Estimates for ideal, clean interfaces

Calculations on Im-3m W(100) on Pmn21 Te2SO7(110) with surrogate r²SCAN+rVV10 (remark: this method failed a lab check: work of separation) yield a work of separation per unit area of 2.62 J m-2.
Calculations on orthorhombic AlGaN₂ (110) [wurtzite (10-10)] covered by orthorhombic CuSe₂ (001) with surrogate r²SCAN+rVV10 (remark: this method failed a lab check: work of separation) yield a work of separation per unit area of 1.34 J m-2.
Calculations on tetragonal ZnP₂ (001) covered by hexagonal MgTe (101̄0) with surrogate r²SCAN+rVV10 yield a work of separation per unit area of 0.5 J m-2.
With surrogate r²SCAN+rVV10, we obtain for I41md TaAs(103) on Cmcm VB(111) a work of separation per unit area of 2.79 J m-2.
With surrogate r²SCAN+rVV10, we obtain for tetragonal Ti₂N (210) covered by orthorhombic CaTi₂O₄ (021) a work of separation per unit area of 3.77 J m-2.
With surrogate r²SCAN+rVV10, we obtain for a Zr (0001)/Al-terminated Ti₂AlC (0001) (211 MAX structure) stack (remark: this method has passed no lab check, and failed one on pairs that react) an interface separation energy of 3.38 J m-2.
With surrogate r²SCAN+rVV10, we obtain for cubic Cs₂GeF₆ (110) covered by monoclinic CoGe (100) (remark: this method failed a lab check: work of separation) a work of separation per unit area of 0.37 J m-2.
With surrogate r²SCAN+rVV10, we obtain for orthorhombic ScGe (010) covered by cubic TiRu (110) a work of separation per unit area of 2.89 J m-2.
Calculations on hexagonal Ti₃SiC₂ (101̄2) covered by tetragonal CoGa₃ (100) with surrogate r²SCAN+rVV10 yield a work of separation per unit area of 2.62 J m-2.
Calculations on rhombohedral Ga₂O₃ (011̄2) covered by tetragonal Pt₃Ge (101) with surrogate r²SCAN+rVV10 (remark: this method failed a lab check: work of separation) yield a work of separation per unit area of 1.55 J m-2.
Calculations on orthorhombic PdSi (111) covered by cubic ScPt (110) with surrogate r²SCAN+rVV10 yield a work of separation per unit area of 2.74 J m-2.
Calculations on cubic RhSi (110) covered by cubic SmRh (110) with surrogate r²SCAN+rVV10 yield a work of separation per unit area of 3.21 J m-2.
Calculations on Fm-3m NiSi2(111) on P42/mnm MgSb2O6(001) with surrogate r²SCAN+rVV10 (remark: this method failed a lab check: work of separation) yield a work of separation per unit area of 3.39 J m-2.
Calculations on TiSi₂ (001) [Fddd] covered by hexagonal Nb₂AlC (0001) with surrogate r²SCAN+rVV10 yield a work of separation per unit area of 4.67 J m-2.
With surrogate r²SCAN+rVV10, we obtain for monoclinic Ga₄GeO₈ (001) covered by hexagonal Ti₂AlC (0001) (remark: this method failed a lab check: work of separation) a work of separation per unit area of 4.26 J m-2.
Calculations on Fm-3m Au(100) on I4/mmm In(001) with surrogate r²SCAN+rVV10 yield a work of separation per unit area of 2.12 J m-2.